Estimated by a model fitted to DFT

When a cubic YbHg (111)/zinc-blende aluminum antimonide (100) junction is calculated with surrogate r²SCAN+rVV10 (remark: this method failed a lab check: work of separation), the work of separation is 1.67 J m⁻².
We ran surrogate r²SCAN+rVV10 on scandium disilicate (110) (thortveitite type) covered by niobium (110) (remark: this method failed a lab check: a work of adhesion's change between two substrates) and found that its work of separation is 1.52 J m⁻².
When R-3m PtTe(0001) on Fd-3m YNi2(100) is calculated with surrogate r²SCAN+rVV10, the work of separation is 2 J m⁻².
We ran surrogate r²SCAN+rVV10 on a cubic scandium monosulfide (100)/orthorhombic germanium monosulfide (001) junction (remark: this method failed a lab check: work of separation) and found that its work of separation is 0.7 J m⁻².
We ran surrogate r²SCAN+rVV10 on a fcc copper (111)/tetragonal copper gallium diselenide (110) junction (remark: this method failed a lab check: work of separation) and found that its work of separation is 1.46 J m⁻².
We ran surrogate r²SCAN+rVV10 on P4/mmm NbIr(101) on Aea2 Si2CN4(100) (remark: this method failed a lab check: work of separation) and found that its work of separation is 2.16 J m⁻².
When a tetragonal copper zinc germanium sulfide (103)/orthorhombic barium carbonate (001) junction is calculated with surrogate r²SCAN+rVV10, the work of separation is 0.39 J m⁻².
We ran surrogate r²SCAN+rVV10 on P63/mmc Nb2AlC(0001) on I4/mcm CuAl2(211) and found that its work of separation is 4.01 J m⁻².
When a C15 ScNi2 (110)/cubic barium stannate (110) junction is calculated with surrogate r²SCAN+rVV10 (remark: this method failed a lab check: work of separation), the work of separation is 3.2 J m⁻².
When a cubic SrMg (111)/cubic rubidium selenide (111) junction is calculated with surrogate r²SCAN+rVV10 (remark: this method failed a lab check: work of separation), the work of separation is 0.61 J m⁻².
We ran surrogate r²SCAN+rVV10 on a tetragonal neodymium oxybromide (001)/rhombohedral NaHoS2 (10-14) junction and found that its work of separation is 0.38 J m⁻².
When a fcc cobalt (111)/hexagonal cadmium selenide (0001)A junction is calculated with surrogate r²SCAN+rVV10 (remark: this method failed a lab check: work of separation), the work of separation is 1.63 J m⁻².
When a hexagonal hafnium diboride (0001)/hexagonal beryllium (0001) junction is calculated with surrogate r²SCAN+rVV10, the work of separation is 4.34 J m⁻².
We ran surrogate r²SCAN+rVV10 on a fcc thorium (100)/trigonal SrMg2N2 (10-11) junction (remark: this method failed a lab check: work of separation) and found that its work of separation is 1.4 J m⁻².
When a rhombohedral arsenic (0001)/rhombohedral RbTmO2 (10-14) junction is calculated with surrogate r²SCAN+rVV10 (remark: this method failed a lab check: work of separation), the work of separation is 0.42 J m⁻².
We ran surrogate r²SCAN+rVV10 on diniobium carbide (0001) (anti-CdI2 type) covered by tantalum (110) (remark: this method has passed no lab check, and failed one on pairs that react) and found that its work of separation is 5.44 J m⁻².